CuAgH8C13N8 (P21/c)
functional: ML-r2SCAN+rVV10
hole mass: 8.1 m_e

Al-terminated Nb<sub>2</sub>AlC(0001) with a Na(110) overlayer
functional: ML-r2SCAN+rVV10
remark: this method failed a lab check
work of separation: 1.17 J/m²

Ni<sub>2</sub>Si(210) with a Li(110) overlayer
functional: ML-r2SCAN+rVV10
remark: this method failed a lab check
work of separation: 2.40 J/m²

MnOF (C2/m), at 300 K
functional: ML-r2SCAN+U
isotopically pure lattice thermal conductivity: 16.0 W/(m K)